# Values estimated by a neural network for possibly hypothetical materials (not simulated directly)

Calculations on the ML SnSe/Tl (0001) interface with ML-r2SCAN+rVV10 with HSE06 band edges (remark: this method failed a lab check) yield an electron barrier of 0.5 eV.

Calculations on Sr2BiHfO6 [P-1] with ML-DFT-r2SCAN yield a mean electron mass of 0.7 m_e.

Calculations on glassy gallium lanthanum oxynitride (La/(Ga+La) = 0.18, N/(N+O) = 0.4) with an ML model of a learned potential yield a density of 4.9 g/cm³.

With ML-PBEsol+U, we obtain for SrMoF6 [C2/m] a static permittivity of 8.

With ML-r2SCAN with HSE06 band edges, we obtain for the point defect Zr_Ba in Ba2ZrO4 [P-3c1] (defect formation energy minimized over growth conditions) (remark: further charges may be stable) a formation energy with Fermi level in mid gap of -1.2 eV.

Calculations on RbTiI3 [P1] with ML-r2SCAN+U+rVV10 yield a predicted band gap of 1.9 eV.

With ML-r2SCAN+rVV10, we obtain for SrAgSbTe2Se [Cmcm] a mean electron mass of 0.23 m_e.

With ML-r2SCAN with HSE06 band edges, we obtain for the point defect Dy_Zn in zinc metaphosphate [C2/c] (defect formation energy minimized over growth conditions) (remark: further charges may be stable) a formation energy with Fermi level in mid gap of 0.9 eV.

With ML-DFT-r2SCAN, we obtain for the (0 3 -1) Zr15SnS32 surface [P1] a surface energy of 0.4 J/m2.

With ML-r2SCAN+rVV10 with HSE06 band edges, we obtain for CrN (100) on top of PtS (101) a valence offset (film less substrate) of -0.1 eV.

Calculations on the In0.1875Al0.125Ga0.6875As/In0.3125Al0.6875P heterojunction on a (001) InP substrate with ML-HSE06 + spin-orbit coupling (remark: this method failed a lab check) yield an electron barrier from the first layer into the second of 0.3 eV.

Calculations on the (0 0 1) SrYV2 surface [Immm] with ML-DFT-r2SCAN yield a work function of 2.6 eV.